Machine-learning estimates, not calculations

## Imma MgB7(011) on I4/mmm Ba2PbO4(110)
estimated r²SCAN+rVV10 results
work of interfacial separation: 2.87 J/m^2

## TiW(111) [bcc (111)] on Co2MnSi(111)
estimated r²SCAN+rVV10 results
work of interfacial separation: 5.03 J/m^2

## Pnma SrHfO3(001) on P42/mnm SnO2(110)
estimated r²SCAN+rVV10 results
work of interfacial separation: 1.28 J/m^2

## FeRh(110) on MoSe2(0001)
estimated r²SCAN+rVV10 results
remark: this method failed a lab check: work of separation
work of interfacial separation: 1.03 J/m^2

## Ti(10-10) on ThSe2(101)
estimated r²SCAN+rVV10 results
remark: this method failed a lab check: work of separation
work of interfacial separation: 2.24 J/m^2

## Ba2CaWO6(101) on LaYO3(110)
estimated r²SCAN+rVV10 results
work of interfacial separation: 2.08 J/m^2

## tetragonal BaTiO3(210) on BaZnF4(010)
estimated r²SCAN+rVV10 results
work of interfacial separation: 0.8 J/m^2

## ScRh3(100) on TaN(11-20) (P-6m2)
estimated r²SCAN+rVV10 results
work of interfacial separation: 4.34 J/m^2

## MnPt(101) on Cu(110)
estimated r²SCAN+rVV10 results
work of interfacial separation: 3.02 J/m^2

## Ru(10-11) on CsS(011)
estimated r²SCAN+rVV10 results
remark: this method failed a lab check: work of separation
work of interfacial separation: 1.62 J/m^2

## P-3m1 Co2AlSi2(11-20) on Pm-3m VRh3(110)
estimated r²SCAN+rVV10 results
work of interfacial separation: 4.36 J/m^2

## Nb5Te4(100) on TiRu(111)
estimated r²SCAN+rVV10 results
work of interfacial separation: 2.46 J/m^2